Surrogate-model predictions

| formula | theory | remark | result |
|---|---|---|---|
| Fm-3m ThGe(100) on Fm-3m Ca(100) | estimated r2SCAN+rVV10 | - | work per unit area to separate the interface into two free surfaces 1.35 J/m² |
| HfB2(10-11) deposited on GaSb(110) | estimated r2SCAN+rVV10 | this method failed a lab check: work of separation | work per unit area to separate the interface into two free surfaces 1.64 J/m² |
| NiSb2(010) deposited on rhombohedral LaAlO3(10-14) | estimated r2SCAN+rVV10 | this method failed a lab check: work of separation | work per unit area to separate the interface into two free surfaces 0.86 J/m² |
| TbMg(100) deposited on Fe2B(101) | estimated r2SCAN+rVV10 | - | work per unit area to separate the interface into two free surfaces 3.09 J/m² |
| P4/nmm BaZrN2(001) on F-43m LiAlSi(100) | estimated r2SCAN+rVV10 | - | work per unit area to separate the interface into two free surfaces 2.09 J/m² |
| Ti2AlC(0001) deposited on LaPt2(110) | estimated r2SCAN+rVV10 | - | work per unit area to separate the interface into two free surfaces 3.93 J/m² |
| Li(111) deposited on SmRh(100) | estimated r2SCAN+rVV10 | - | work per unit area to separate the interface into two free surfaces 2.47 J/m² |
| PrH2(110) deposited on Ta(100) | estimated r2SCAN+rVV10 | - | work per unit area to separate the interface into two free surfaces 2.36 J/m² |
| Cmcm YSi(111) on I4/mmm Pt2Si(101) | estimated r2SCAN+rVV10 | - | work per unit area to separate the interface into two free surfaces 2.92 J/m² |
| film of AgMg(110) on valentinite-type Sb2O3(100) | estimated r2SCAN+rVV10 | this method failed a lab check: a work of adhesion's change between two substrates | reversible work per unit area to separate the interface into two free surfaces 0.3 J/m² |
| film of Co(0001) on CuAl2-type Mo2B(101) | estimated r2SCAN+rVV10 | this method has passed no lab check, and failed one on pairs that react | reversible work per unit area to separate the interface into two free surfaces 4.48 J/m² |
| CsCl(100) deposited on BaCu2O2(001) | estimated r2SCAN+rVV10 | - | work per unit area to separate the interface into two free surfaces 0.66 J/m² |
| P6422 TaSi2(0001) on P4/mbm Mo3B2(110) | estimated r2SCAN+rVV10 | - | work per unit area to separate the interface into two free surfaces 4.87 J/m² |
| LiGa(111) deposited on FeRh(110) | estimated r2SCAN+rVV10 | - | work per unit area to separate the interface into two free surfaces 1.91 J/m² |
| Li(100) deposited on Y2C(10-14) | estimated r2SCAN+rVV10 | - | work per unit area to separate the interface into two free surfaces 1.11 J/m² |
| CoPt(001) deposited on NbSi2(0001) | estimated r2SCAN+rVV10 | - | work per unit area to separate the interface into two free surfaces 4.65 J/m² |
| P63/mmc Tc(10-10) on F-43m HfPdSn(100) | estimated r2SCAN+rVV10 | this method failed a lab check: work of separation | work per unit area to separate the interface into two free surfaces 3.16 J/m² |
| PrHg(100) deposited on Ba2CaWO6(001) | estimated r2SCAN+rVV10 | this method failed a lab check: work of separation | work per unit area to separate the interface into two free surfaces 1.91 J/m² |
| LiGa(111) deposited on tetragonal ZrO2(101) | estimated r2SCAN+rVV10 | this method failed a lab check: work of separation | work per unit area to separate the interface into two free surfaces 0.84 J/m² |
| Hf3Al3C5(0001) deposited on PtSi(101) | estimated r2SCAN+rVV10 | - | work per unit area to separate the interface into two free surfaces 3.11 J/m² |
| CaMg2Bi2(0001) deposited on Ge(111) | estimated r2SCAN+rVV10 | - | work per unit area to separate the interface into two free surfaces 1.21 J/m² |
| LaCuOS(001) deposited on YNiBi(100) | estimated r2SCAN+rVV10 | - | work per unit area to separate the interface into two free surfaces 1.71 J/m² |
| NiB(110) deposited on Sr2TiO4(001) | estimated r2SCAN+rVV10 | this method failed a lab check: work of separation | work per unit area to separate the interface into two free surfaces 1.66 J/m² |
| MnIr(101) deposited on TaRu(110) | estimated r2SCAN+rVV10 | - | work per unit area to separate the interface into two free surfaces 4.67 J/m² |